Surrogate-model predictions

Ag [Fm-3m], diffusion of the Se_Ag-V_Ag complex, fcc by ML-estimated r2SCAN meta-GGA -> migration barrier 0.56 eV
titanium silicide (TiSi2) [Fddd], diffusion of the Re_Ti-V_Ti complex, C54 by surrogate r2SCAN meta-GGA -> migration barrier 4.53 eV
scandium oxide (Sc2O3) [Ia-3], diffusion of the Ta_Sc-V_Sc complex, bixbyite, q = -2 by ML-predicted r2SCAN meta-GGA -> migration barrier 3.18 eV
GeO2 [P3121], Lu migration by the interstitial mechanism, α-quartz, charge +3 by ML-predicted r2SCAN meta-GGA -> migration barrier 0.67 eV
titanium carbide (TiC) [Fm-3m], diffusion of the Cu_C-V_C complex, rock-salt by ML-estimated r2SCAN meta-GGA -> migration barrier 4.23 eV
SiC [P63mc], W migration by the vacancy mechanism, 4H, on Si's site, paired with a vacancy of Si, charge -2 by surrogate r2SCAN meta-GGA -> migration barrier 3.99 eV
zinc selenide (ZnSe) [F-43m], diffusion of the Hf_Zn-V_Zn complex, zinc-blende, q = -2 by ML-r2SCAN meta-GGA -> migration barrier 1.68 eV
tungsten selenide (WSe2) [P63/mmc], migration of the Cu interstitial, bulk 2H, q = +1 by ML-estimated r2SCAN meta-GGA -> migration barrier 0.63 eV
lanthanum oxide (La2O3) [P-3m1], diffusion of the Nb_La-V_La complex, hexagonal, q = -3 by surrogate HSE06 hybrid DFT -> migration barrier 1.83 eV
cadmium telluride (CdTe) [F-43m], migration of the Hf interstitial, zinc-blende, q = 0 by surrogate r2SCAN meta-GGA -> migration barrier 1.01 eV
GaP [F-43m], Br migration by the interstitial mechanism, zinc-blende, charge -1 by ML-r2SCAN meta-GGA -> migration barrier 0.92 eV
gallium arsenide (GaAs) [F-43m], migration of the Ge interstitial, zinc-blende, q = +4 by ML-predicted r2SCAN meta-GGA -> migration barrier 1.64 eV